Surrogate-model predictions for known or invented materials (not calculations):

crystal & space group & method & remark & result \\
\hline
Sc(0001)/YF$_{3}$(111) & - & ML-r²SCAN+rVV10 with HSE06 band edges & - & electron barrier 2.7 eV \\
rhombohedral Ca$_{2}$PI(10$\bar{1}$4) with an orthorhombic Ru$_{2}$Si(001) overlayer, lattice match 4 & - & ML-r²SCAN+rVV10 with HSE06 band edges & this method failed a lab check & electron barrier 0.8 eV \\
La$_{2}$Bi$_{4}$O$_{9}$ & No. 5 & ML-r²SCAN & - & estimated band gap 1.9 eV \\
Be2Mo(CN)8 & P-1 & ML-r²SCAN & - & hole mass 4 m_e \\
TaSb3V4O20 & Pm & ML-HSE & - & estimated band gap 3.6 eV \\
rhombohedral RbPrSe$_{2}$(0001) grown on cubic GaAs(111)A, lattice match 3 & - & ML-r²SCAN+rVV10 with HSE06 band edges & 4f levels left out & valence offset (film less substrate) 1.0 eV \\
Fm-3m Li2S(110) on Pnma YScO3(100) & - & ML-r²SCAN+rVV10 with HSE06 band edges & - & valence offset (film less substrate) 1.1 eV \\
cubic Pd$_{13}$Te$_{3}$(100) grown on tetragonal AlGaAs$_{2}$(001) [zincblende (100)] & - & ML-r²SCAN+rVV10 & this method failed a lab check & work of separation 2.1 J/m² \\